Crystal  Symmetry  Theory  Remark  Result
monoclinic Hg₇Zn₄EuSr₄Te₈Se₈  Cm  ML-HSEsol  -  estimated band gap E_g 0.7 eV
monoclinic Rh₉In₆U₂Mg₃(010) slab  Pm  ML-r2SCAN meta-GGA  -  vacuum work function 4.1 eV
Ni(111)/single-layer PdS₂  -  ML-r2SCAN+rVV10 with HSE06 band edges  this method failed a lab check  Schottky barrier height for electrons 0.8 eV
Cmcm ZrSi2(010) on R-3m NaScO2(0001)  -  ML-r2SCAN+rVV10  this method failed a lab check  work of separation 0.6 J/m²
orthorhombic Ta₈As₃P₉Ir₃Rh  Fmm2  ML-r2SCAN meta-GGA  -  bulk modulus K 198 GPa
non-crystalline Al₀.₆Si₀.₄O₀.₅₃₈N₀.₇₇₅  -  ML-r2SCAN with HSE06's shift  a learned potential made the glass; this method failed a lab check  estimated Tauc bandgap E_g 4.7 eV
TlCu3ZnS3  Pmm2  ML-HSE06 hybrid DFT  -  estimated band gap E_g 1.5 eV
CaMg₂As₂(0001)/HfSiO₄(101) interface, coincidence cell 2  -  ML-r2SCAN+rVV10  this method failed a lab check  work of separation 1.5 J/m²